Values estimated by a neural network for possibly hypothetical materials

The (Ag_Li + Li_Ag) defect complex in Na5Li5Ag2As4 in I-42d (charge: 0) was studied in ML-r2SCAN meta-GGA, where its formation energy of a pair of neighbouring anti-site defects equals 0.3 eV.
CoRu6In2 in C2/m was studied in ML-r2SCAN meta-GGA, where its plasma energy equals 3.1 eV.
The (01-12) surface plane of Y4In2O9 in P-3c1 was studied in an ML model of the study of adsorption in HSE06+D4 (starting from r2SCAN's structures), where its H2O adsorption energy (HSE06+D4) equals -1.1 eV.
Within ML-r2SCAN meta-GGA, the (130) surface plane of SrCoGe2 in Cmcm is found to have a workfunction of 3.5 eV.